Neural-network predictions (not first-principles results)

1. Zr₄AlP₃ (#194), (0001) surface: an ML model of the study of adsorption in HSE06+D4 (starting from r²SCAN's structures) energy change on sulfur adsorption using the HSE06 hybrid functional with Grimme's D4 dispersion -3.86 eV
2. UTeO (#62), (001) surface: ML-r2SCAN work function 5.08 eV
3. amorphous Sr88B12 oxynitride with 92% N: ML-r²SCAN+rVV10 (remark: a learned potential made the glass) modulus of elasticity 33.8 GPa
4. Mg₂Zn₃O₈ (#43): ML-HSE06 electronic dielectric constant 3.21
5. In₃O₂F₅ (#62): ML-r2SCAN m_h* 5.3 m_e
6. CaMgS₂ (#123): ML-r2SCAN r2SCAN electronic dielectric constant 4.95
7. CaSO₄ (#160): ML-HSE06 electronic dielectric constant 2.27
8. HgSn₇(SeCN)₈F₈ (#8): ML-HSE06+D3 enthalpy of formation -0.53 eV per atom
9. C₄H₁₆Cl₆O₂Sn (#58): ML-r²SCAN+rVV10 electron band mass 1.21 m_e
10. B4Ge3Sb4SiO24 (Pmm2): ML-r²SCAN+rVV10 electron band mass 0.42 m_e
11. Li₂CdF₄ (#227): ML-r2SCAN estimated energy gap 5.00 eV
12. amorphous Nb45Ti33Ba22 oxide: ML-r²SCAN with HSE06's shift (remark: a learned potential made the glass; this method failed a lab check) estimated Tauc band gap 4.29 eV